# Estimates from a network trained on simulations for known or invented materials (not first-principles results)

ML-r²SCAN gives La3CoAl3Sn2 in P-62m a sunlight absorbed by an opaque piece of 47.1 %.

ML-r²SCAN predicts that Ca2In4Ga3Sb in P-4m2 has a sunlight absorbed by an opaque piece of 35.1 %.

ML-r²SCAN gives MgCoGa in Imma a sunlight absorbed by an opaque piece of 40.2 %.

ML-r²SCAN predicts that Hf4Te4Pd3Pt4 in Pmm2 has a sunlight absorbed by an opaque piece of 55.2 %.

ML-r²SCAN predicts that Ti5TaCo6 in Cmmm has a sunlight absorbed by an opaque piece of 47.7 %.

ML-r²SCAN predicts that Ba6La5Ag10Ge4 in P2/c has a sunlight absorbed by an opaque piece of 48.5 %.

ML-r²SCAN predicts that YZr8Mn3Ni2 in Amm2 has a sunlight absorbed by an opaque piece of 39.5 %.

ML-r²SCAN predicts that RhPd5Zn6 in P2/m has a sunlight absorbed by an opaque piece of 35.4 %.

ML-r²SCAN gives RuRh2Al3 in P4/mmm a sunlight absorbed by an opaque piece of 45.2 %.

ML-r²SCAN+rVV10 gives La32Y3As3Se16S9N in P21/m a sunlight absorbed by an opaque piece of 49.1 %.

ML-r²SCAN gives Ti2AsPS2 in Imm2 a sunlight absorbed by an opaque piece of 53.0 %.

ML-r²SCAN gives ordered Zn0.5Cd0.5 in Pm-3m a sunlight absorbed by an opaque piece of 10.5 %.